Values estimated by a neural network for known or invented materials (not first-principles results):

We ran ML-DFT-r2SCAN on Y3Pt on amorphous HfSiO4 (remark: a learned potential made the glass) and found that its work of adhesion W_ad for rigid separation is 2.90 J m-2.
When the crystalline Be/a-ZrO2 interface, with 7 O/nm² at the interface is calculated with ML-DFT-r2SCAN (remark: a learned potential made the glass), the work of adhesion W_ad for rigid separation is 3.25 J m-2.
We ran ML-DFT-r2SCAN on crystalline Nb3HfC4 on amorphous HfO2 with 4.5 O/nm² between them (remark: a learned potential made the glass) and found that its work of adhesion W_ad for rigid separation is 3.26 J m-2.
When the Pt3Cu/a-ZrO2 interface, with 2 O/nm² at the interface is calculated with ML-DFT-r2SCAN (remark: a learned potential made the glass), the work of adhesion W_ad for rigid separation is 2.05 J m-2.
We ran ML-DFT-r2SCAN on CoPt on amorphous HfO2 (remark: a learned potential made the glass) and found that its work of adhesion W_ad for rigid separation is 1.79 J m-2.
When largely disordered Zn3Sb on amorphous ZrO2 with 7 O/nm² between them is calculated with ML-DFT-r2SCAN (remark: a learned potential made the glass), the work of adhesion W_ad for rigid separation is 3.15 J m-2.
We ran ML-DFT-r2SCAN on crystalline Fe3Tc on amorphous HfO2 with 4.5 O/nm² between them (remark: a learned potential made the glass) and found that its work of adhesion W_ad for rigid separation is 2.46 J m-2.
We ran ML-DFT-r2SCAN on the Bi3Ir/a-ZrO2 interface, with 4.5 O/nm² at the interface (remark: a learned potential made the glass) and found that its work of adhesion W_ad for rigid separation is 1.84 J m-2.
We ran ML-DFT-r2SCAN on NbGa on amorphous Al2O3 (remark: a learned potential made the glass) and found that its work of adhesion W_ad for rigid separation is 0.96 J m-2.
We ran ML-DFT-r2SCAN on the SbTa/a-Al2O3 interface, with 4.5 O/nm² at the interface (remark: a learned potential made the glass) and found that its work of adhesion W_ad for rigid separation is 1.60 J m-2.
When the crystalline Mo3SrN4/a-ZrO2 interface is calculated with ML-DFT-r2SCAN (remark: a learned potential made the glass), the work of adhesion W_ad for rigid separation is 2.29 J m-2.
We ran ML-DFT-r2SCAN on the IrTl/a-Al2O3 interface (remark: a learned potential made the glass) and found that its work of adhesion W_ad for rigid separation is 0.33 J m-2.
We ran ML-DFT-r2SCAN on the largely disordered Cu3Fe/a-Al2O3 interface, with 7 O/nm² at the interface (remark: a learned potential made the glass) and found that its work of adhesion W_ad for rigid separation is 2.43 J m-2.
We ran ML-DFT-r2SCAN on the largely disordered TiZr/a-Al2O3 interface (remark: a learned potential made the glass) and found that its work of adhesion W_ad for rigid separation is 4.36 J m-2.
When the largely disordered IrBa/a-Al2O3 interface is calculated with ML-DFT-r2SCAN (remark: a learned potential made the glass), the work of adhesion W_ad for rigid separation is 2.55 J m-2.
We ran ML-DFT-r2SCAN on the crystalline W3Tc/a-Al2O3 interface, with 7 O/nm² at the interface (remark: a learned potential made the glass) and found that its work of adhesion W_ad for rigid separation is 1.65 J m-2.